Within ML-HSE06, orthorhombic Fe3 Mg3 P8 in Pmn2<sub>1</sub> is found to have an estimated electronic band gap of 0.6 eV.
tetragonal Al2 Si1 Te4 Zn1 in I-4 was studied in ML-HSE06, where its estimated electronic band gap equals 1.7 eV.